Q: What does ML-r²SCAN with HSE06 band edges give for Si on V's site in AgVB2O6 [Cmc21] (remark: further charges may be stable)?
A: The transition level above valence band (0/-1) is 1.41 eV.